Learned estimates of DFT results for possibly hypothetical materials (not first-principles results)

With ML-r²SCAN, we obtain for monoclinic Al1 Li7 Nb2 O10 in P2/c a F_vib(600 K) of -21 meV/atom.
Calculations on orthorhombic K2 O10 Si4 Zn1 in P2₁2₁2₁ with ML-r²SCAN yield a F_vib(600 K) of -22 meV/atom.